Estimated by a model fitted to DFT

ML-estimated r2SCAN+rVV10 predicts that InN(11-20) (P6_3mc) covered by Ta2C(01-11) (P-3m1) (remark: this method failed a lab check: work of separation) has a work of separation of 3.03 J/m².
ML-estimated r2SCAN+rVV10 predicts that Ag2SeO4(001) (Fddd) covered by 4H SiC(0001)B has a work of separation of 2.39 J/m².
ML-estimated r2SCAN+rVV10 predicts that GeTe(100) (Fm-3m) covered by HoTe(100) (Fm-3m) (remark: this method failed a lab check: work of separation) has a work of separation of 1.13 J/m².
ML-estimated r2SCAN+rVV10 predicts that Si(111) (Fd-3m) covered by Zr3AlN(010) (Cmcm) (remark: this method failed a lab check: work of separation) has a work of separation of 3.81 J/m².
ML-estimated r2SCAN+rVV10 gives P4/mbm YB4(100) on Fm-3m Rb2TeCl6(111) (remark: this method failed a lab check: work of separation) a work of separation of 1.12 J/m².
ML-estimated r2SCAN+rVV10 predicts that Nb3Ge(100) (Pm-3n) covered by Mg(10-10) (P6_3/mmc) has a work of separation of 2.49 J/m².
ML-estimated r2SCAN+rVV10 gives TaN(11-20) (P-62m) covered by Ru(0001) (P6_3/mmc) a work of separation of 3.09 J/m².
ML-estimated r2SCAN+rVV10 gives SnSe2(0001) (P-3m1) covered by Mo3Ga(111) (Pm-3n) (remark: this method failed a lab check: work of separation) a work of separation of 3.54 J/m².
ML-estimated r2SCAN+rVV10 predicts that ZrGeTe4(010) (Cmc2_1) covered by BP(110) (F-43m) has a work of separation of 0.28 J/m².
ML-estimated r2SCAN+rVV10 predicts that Ba3P4(010) (Fdd2) covered by Cr5B3(101) (I4/mcm) (remark: this method failed a lab check: work of separation) has a work of separation of 2.22 J/m².
ML-estimated r2SCAN+rVV10 predicts that TmMg(100) (Pm-3m) covered by Cu3Ge(001) (Pmmn) has a work of separation of 2.88 J/m².
ML-estimated r2SCAN+rVV10 gives Ag2ZnSiO4(010) (Pc) covered by Au(111) (Fm-3m) (remark: this method failed a lab check: work of separation) a work of separation of 1.29 J/m².
ML-estimated r2SCAN+rVV10 predicts that Cmc21 MoP2(010) on P21/c Ba2Bi2O5(100) (remark: this method failed a lab check: work of separation) has a work of separation of 0.94 J/m².
ML-estimated r2SCAN+rVV10 gives InGaAs2(100) (P-4m2) [zincblende (110)] covered by ZrN(100) (Fm-3m) (remark: this method failed a lab check: work of separation) a work of separation of 1.22 J/m².
ML-estimated r2SCAN+rVV10 predicts that ScAuSn(110) (F-43m) covered by Pt3Si(10-1) (C2/m) (remark: this method failed a lab check: work of separation) has a work of separation of 2.97 J/m².
ML-estimated r2SCAN+rVV10 predicts that Sr4P2O(110) (I4/mmm) covered by CoSi2(111) (Fm-3m) (remark: this method failed a lab check: work of separation) has a work of separation of 0.93 J/m².
ML-estimated r2SCAN+rVV10 predicts that Pnma LaRhO3(001) on Fm-3m K2Te(110) has a work of separation of 0.92 J/m².
ML-estimated r2SCAN+rVV10 gives Ir(111) (Fm-3m) covered by Cr3C2(001) (Pnma) a work of separation of 5.45 J/m².
ML-estimated r2SCAN+rVV10 gives Zr5Al3C(10-10) (P6_3/mcm) covered by NbGe2(10-10) (P6_222) a work of separation of 3.01 J/m².
ML-estimated r2SCAN+rVV10 gives MnO2(100) (P4_2/mnm) covered by Co2MnSn(110) (Fm-3m) (remark: this method failed a lab check: work of separation) a work of separation of 1.97 J/m².
ML-estimated r2SCAN+rVV10 predicts that Al5C3N(0001) (P6_3/mmc) covered by Au(111) (Fm-3m) (remark: this method failed a lab check: work of separation) has a work of separation of 1.17 J/m².
ML-estimated r2SCAN+rVV10 gives Ni3Si(100) (Pm-3m) covered by ZrW2(110) (Fd-3m) a work of separation of 5.23 J/m².
ML-estimated r2SCAN+rVV10 predicts that PdHg(111) (P4/mmm) covered by ZrH2(101) (I4/mmm) has a work of separation of 2.29 J/m².
ML-estimated r2SCAN+rVV10 predicts that P-6m2 TaN(11-20) on I4/mmm Gd2BiO2(001) has a work of separation of 2.8 J/m².